The following values are all machine-learning estimates of the named functional's results, rather than calculations or measurements. Some random noise has been added.

When Se occupying one O site and Au at a site normally held by In in adjacent positions in the In2O3 lattice (remark: all defects neutral) is treated with estimated HSE06, the defect-pair binding energy is 1.11 eV.
With the estimated r2SCAN functional, the dopant segregation energy (positive if the dopant prefers the semiconductor interior to every interface site) for one B atom in an interstitial position at an interface site in the Mo3Ge/SiGe(110) stack (remark: an idealized interface) works out to -3.6 eV.
Question: For the interface between Re(0001) and rutile-type SnO2(101) containing 10.1 atoms/nm² of N (remark: this method failed a lab check: a work of adhesion's change between two substrates), what is the relaxed work of separation (impurity left on the energetically preferred surface) in estimated r2SCAN+rVV10? Answer: 0.86 J/m².
What does estimated HSE06 give for the interstitial trapping energy of the complex formed when a single Ta interstitial joins a dopant-vacancy complex of composition Be4V in germanium (remark: all defects neutral)? about 2.3 eV.
Property: relaxed separation energy per unit area; system: the Cr(110)-on-NiGe(011) (MnP structure) interface carrying Cl at 3/4 monolayer coverage (remark: this method has passed no lab check, and failed one on pairs that react); estimated r2SCAN+rVV10 value: about 0.9 J/m2.
Going by estimated HSE06, the binding energy (separated minus paired, all defects neutral) for the 1NN complex of Mn substituting for Al with H at an interstitial site in Al2O3 (C2/m) should be 1.24 eV.
In estimated HSE06, the binding energy (cost of moving the two defects far apart, all species neutral) associated with one Sc atom in an interstitial position and Se occupying one Ge site on neighbouring sites in SiGe (F-43m) is 1.0 eV.
Result for an overlayer of Sc(0001) on TaN-ended Ta2N(11-21) (ε-Fe2N structure) with H at a coverage of 1.00 ML at the buried interface (remark: not checked against measurements), estimated r2SCAN level, relaxed separation work: about 2.8 J/m².
Turning to a layer of Au(001) on a substrate of TaN-ended ε-Fe2N-type Ta2N(10-11) with Ti impurities at 8.5e14 cm⁻² sandwiched between them (remark: not checked against measurements), the estimated r2SCAN relaxed interfacial work of separation amounts to 4.02 J/m².
